# Neural-network predictions for possibly hypothetical materials

ML-DFT-r2SCAN run on Mn in an hcp Co matrix (T = 500 K) finished: grain-boundary segregation free energy ΔG_seg = -0.22 eV
ML-r2SCAN with HSE06 band edges run on BeZnSi2P4 [I-4], Y incorporated on the Zn sublattice (remark: further charges may be stable) finished: (0/−1) thermodynamic transition level above the valence band edge = 2.04 eV
ML-DFT-r2SCAN run on YMg4B4 (yttrium magnesium boride) [P4_2/nmc], B and Mg on each other's sites, charge: 0 finished: formation energy of a close antisite pair = 2.79 eV
ML-DFT-r2SCAN run on La2Ni9Sb (lanthanum nickel antimonide) [Cmmm], neutral Ni vacancy, Ni-rich finished: ΔEf = 0.55 eV
ML-DFT-r2SCAN run on Na4Si [P4/n] finished: average electron effective mass = 0.173 mₑ
ML-DFT-HSE06 run on Cu2HgSiTe4 [I-42m], Mg incorporated on the Cu sublattice (remark: further charges may be stable) finished: (+1/0) thermodynamic transition level above the valence band edge = 0.82 eV
ML-r2SCAN+rVV10 run on Ca2PaHgCl10 [C2/m] finished: average electron effective mass = 3.7 mₑ
ML-r2SCAN+rVV10 with HSE06 band edges run on BaTe3 (barium telluride) [P-42_1m], N incorporated on the Te sublattice, in the growth that favours it most (remark: further charges may be stable) finished: formation energy for EF in the middle of the band gap = 3.83 eV